crystal, symmetry, case, functional, remark, result
monoclinic C₁₂H₇Cl₃, "Cc, monoclinic", -, ML-DFT-HSE06, -, predicted energy band gap 3.80 eV
amorphous Ge31Te30S39, -, -, ML-r2SCAN with HSE06's shift, a learned potential made the glass; this method failed a lab check, predicted Tauc gap energy ET 0.95 eV
CdF₂(111) covered by Ni(111), -, -, ML-r2SCAN+rVV10 with HSE06 band edges, -, Schottky barrier height for electrons 0.55 eV
Pt(111) on BeO(10−10) (wurtzite structure), -, -, ML-r2SCAN+rVV10, this method failed a lab check, reversible work per unit area to separate the interface into two free surfaces 0.79 J/m²
Ru3PtAl4, I4/mmm, -, ML-DFT-r2SCAN, -, predicted energy band gap 0.00 eV
VW3C4, P63/mmc, (0001) surface, ML-DFT-r2SCAN, -, E_vac − EF 3.78 eV
hexagonal MgMn₂Se₃, "P6₃/mcm, hexagonal", "Mg vacancy (VMg), under the most favorable growth conditions for the defect", ML-r2SCAN with HSE06 band edges, further charges may be stable, formation energy with the Fermi level at midgap -0.43 eV
VP(10-10)/Cu₂CdGeTe₄(110) interface, -, -, ML-r2SCAN+rVV10, this method failed a lab check, work per unit area to separate the interface into two free surfaces 1.00 J/m²
monoclinic In₇AgAs₈Te₃₂, "C2, monoclinic", -, ML-DFT-r2SCAN, -, shear modulus μ 8.3 GPa
Na₂O(111) covered by Pd(111), -, -, ML-r2SCAN+rVV10, this method failed a lab check, reversible work per unit area to separate the interface into two free surfaces 0.73 J/m²
tetragonal Zn₂GeSnP₄, "I-4, tetragonal", "Ge and Sn on each other's sites, charge: 0", ML-DFT-r2SCAN, -, ΔE for site exchange of a nearby atom pair 0.03 eV
orthorhombic Ti₂Hf₃B₆, "Cmmm, orthorhombic", -, ML-DFT-r2SCAN, -, ωp 3.90 eV
(011)-oriented orthorhombic Y₂CuFeO₆ surface, "Imm2, orthorhombic", -, ML-DFT-r2SCAN, -, ionisation energy 5.55 eV
tetragonal AgCr₇N₁₆, "I4/m, tetragonal", -, ML-DFT-r2SCAN, -, ρ(300 K) 94 micro-ohm cm
triclinic K₂PdS₈O₂₆, "P-1, triclinic", at T = 300 K, ML-r2SCAN+U, -, isotopically pure κph 0.65 W m⁻¹ K⁻¹
Mg2Si2SbP3, C2, "Mg on Sb's site, in the growth that favours it most", ML-r2SCAN with HSE06 band edges, further charges may be stable, formation energy with the Fermi level at midgap 2.48 eV